A fitted model's guesses for known or invented materials (not calculations)

crystal	symmetry	method	static relative permittivity
Ho2Hf7Ti7O31	I41md	ML-r2SCAN meta-GGA	60.4
cesium sodium bismuth chloride Cs2NaBiCl6	Fm-3m	ML-r2SCAN and r2SCAN+rVV10	8.1
CoSbS3	R-3	ML-r2SCAN meta-GGA	19.9
lithium cadmium indium sulfide LiCd2InS4	I-42m	ML-HSEsol	7.9
CaCdIn4Sn2P8	I-42m	ML-r2SCAN+rVV10	12.4
magnesium zinc osmium oxide MgZnOsO4	Imma	ML-r2SCANh	11.0
Al2CrSbO8	Cmmm	ML-r2SCAN+U and HSE06	26.7
cesium calcium cadmium fluoride Cs2CaCdF6	Fm-3m	ML-r2SCAN meta-GGA	8.1
C13H11FO4	P-1	ML-r2SCAN meta-GGA	4.00
SrIn6Sn6O22	P1	ML-r2SCAN meta-GGA	16.7
BaC2S2O6H6	R-3	ML-r2SCAN and r2SCAN+rVV10	5.86
ordered Ba0.75Ca0.25Y2O4	P-1	ML-r2SCANh	16.2
NiSnHgGeO6	P-1	ML-r2SCAN+U and HSE06	11.1
BaCu(SO3)2	Pmn21	ML-r2SCAN and HSE06	8.1
mercury tantalum selenide Hg2Ta2Se7	R3	ML-r2SCANh	18.8
Mg4In11Ge4BN20	P1	ML-r2SCAN meta-GGA	11.6